CoNb2O3 [P4/mmm], (102) facet
functional: ML-r²SCAN
work function: 3.67 eV

Ho2Rh2Pt [P4/mbm], (110) facet
functional: ML-r²SCAN
work function: 3.72 eV

Ca2RuPtSn4 [Amm2], (100) facet
functional: ML-r²SCAN
work function: 3.91 eV

Fe3Ni2 [I4/mmm], (001) surface
functional: ML-r²SCAN
work function: 4.46 eV

VN2Cl2 [R-3m], (10-14) facet
functional: ML-vdW-DF-cx
work function: 5.63 eV

PaHfTc2 [Fm-3m], (210) facet
functional: ML-r2SCAN+rVV10
work function: 3.63 eV

Sr3AgIn3 [C2/m], (001) facet
functional: ML-r²SCAN
work function: 3.01 eV

LiAgRhF6 [P-31c], (2-1-12) surface
functional: ML-r²SCAN
work function: 6.67 eV

Na2Cu3Se3 [P63/mcm], (20-23) facet
functional: ML-r2SCAN+rVV10
work function: 4.53 eV

Zr4IrTe4 [I4/m], (110) facet
functional: ML-r²SCAN
work function: 3.61 eV

ZrPdZn [P-62m], (10-13) facet
functional: ML-r²SCAN
work function: 3.95 eV

Ag2Y6S9 [P-31m], (10-12) facet
functional: ML-r2SCAN+rVV10
work function: 3.60 eV